Machine-learning estimates, not calculations

At the surrogate r2SCAN+rVV10 level, the 1T'-MoTe2(001)/cubic NbC(100) interface shows a work of separation of 0.85 J/m².
At the surrogate r2SCAN+rVV10 level, the cubic LaPd3(100)/α-Pt2Si(101) interface shows a work of separation of 3.08 J/m².
According to surrogate r2SCAN+rVV10, VN(001) (rock salt structure) with a K(110) overlayer (remark: this method has passed no lab check, and failed one on pairs that react) has a work of separation of 0.66 J/m².
According to surrogate r2SCAN+rVV10, the skutterudite CoSb3(110)/antifluorite Mg2Si(110) interface has a work of separation of 1.65 J/m².
At the surrogate r2SCAN+rVV10 level, the orthorhombic CaCl2(010)/cubic BeS(110) interface shows a work of separation of 0.43 J/m².
According to surrogate r2SCAN+rVV10, the NaTl-type LiGa(100)/MAX-phase V2GaC(0001) interface has a work of separation of 2.89 J/m².
At the surrogate r2SCAN+rVV10 level, the hexagonal Nb3S4(11-20)/orthorhombic Sr2PdO3(001) interface (remark: this method failed a lab check: work of separation) shows a work of separation of 0.48 J/m².
According to surrogate r2SCAN+rVV10, Fm-3m Ca(100) on P4/nmm NaMgAs(101) (remark: this method failed a lab check: work of separation) has a work of separation of 0.78 J/m².
At the surrogate r2SCAN+rVV10 level, the fcc Au(110)/orthorhombic Ag2O3(110) interface (remark: this method failed a lab check: work of separation) shows a work of separation of 2.24 J/m².
According to surrogate r2SCAN+rVV10, Pmmn Cu3Al(001) on Fm-3m Pt(111) has a work of separation of 4.12 J/m².
At the surrogate r2SCAN+rVV10 level, the trigonal MgBr2(0001)/trigonal SrMg2As2(0001) interface shows a work of separation of 0.24 J/m².
At the surrogate r2SCAN+rVV10 level, the hexagonal HfB2(0001)/fluorite-type HgF2(110) interface (remark: this method failed a lab check: work of separation) shows a work of separation of 5.49 J/m².
According to surrogate r2SCAN+rVV10, C2/m Ni3Sn4(100) on Fm-3m Cu(110) has a work of separation of 2.74 J/m².
According to surrogate r2SCAN+rVV10, the cubic ScPd3(110)/hexagonal Ti(10-11) interface has a work of separation of 4.5 J/m².
At the surrogate r2SCAN+rVV10 level, the tetragonal BiOF(001)/cubic AlAs(100) interface shows a work of separation of 0.79 J/m².
At the surrogate r2SCAN+rVV10 level, the cubic LaB6(111)/rhombohedral Bi3Se4(0001) interface shows a work of separation of 0.39 J/m².
At the surrogate r2SCAN+rVV10 level, the orthorhombic RbO(001)/antifluorite K2Te(110) interface shows a work of separation of 0.23 J/m².
According to surrogate r2SCAN+rVV10, the tetragonal Zr5Te4(100)/CsCl-type NdHg(110) interface has a work of separation of 1.29 J/m².
According to surrogate r2SCAN+rVV10, the orthorhombic Cu2GeTe3(010)/monoclinic As2Se3(010) interface (remark: this method failed a lab check: work of separation) has a work of separation of 0.37 J/m².
According to surrogate r2SCAN+rVV10, the L10 NbIr(100)/cubic ZrRu(110) interface has a work of separation of 4.77 J/m².
According to surrogate r2SCAN+rVV10, CuAu(101) on CaTiO3(100) (orthorhombic perovskite structure) (remark: this method failed a lab check: a work of adhesion's change between two substrates) has a work of separation of 0.72 J/m².
At the surrogate r2SCAN+rVV10 level, Im-3m Na(110) on R-3m Ba3As2O8(0001) (remark: this method failed a lab check: work of separation) shows a work of separation of 0.47 J/m².
According to surrogate r2SCAN+rVV10, Fm-3m YN(100) on Fm-3m SnTe(100) has a work of separation of 0.68 J/m².
According to surrogate r2SCAN+rVV10, the cubic Sc3InN(111)/hexagonal HfB2(0001) interface has a work of separation of 5.64 J/m².
At the surrogate r2SCAN+rVV10 level, Pm-3m YbIn(110) on Pm-3m Ca3PN(110) (remark: this method failed a lab check: work of separation) shows a work of separation of 1.11 J/m².
At the surrogate r2SCAN+rVV10 level, the cubic ScPtSb(110)/chalcopyrite MgGeP2(110) interface shows a work of separation of 1.53 J/m².
At the surrogate r2SCAN+rVV10 level, B-ended W2B(001) (CuAl2 structure) with a La(001) overlayer (remark: this method has passed no lab check, and failed one on pairs that react) shows a work of separation of 3.09 J/m².
According to surrogate r2SCAN+rVV10, the hexagonal HfB2(10-11)/cubic HfRu(110) interface has a work of separation of 4.83 J/m².
According to surrogate r2SCAN+rVV10, the cubic Ni3Ge(110)/CsCl-type NdCd(100) interface has a work of separation of 3.91 J/m².
According to surrogate r2SCAN+rVV10, the bcc W(110)/orthorhombic PtSi(101) interface has a work of separation of 4.13 J/m².
According to surrogate r2SCAN+rVV10, Ca(001) on Sr-ended SrHfO3(010) (orthorhombic perovskite structure) (remark: this method failed a lab check: a work of adhesion's change between two substrates) has a work of separation of 0.62 J/m².
According to surrogate r2SCAN+rVV10, the tetragonal Nb5Se4(110)/cubic TaIr3(100) interface has a work of separation of 2.69 J/m².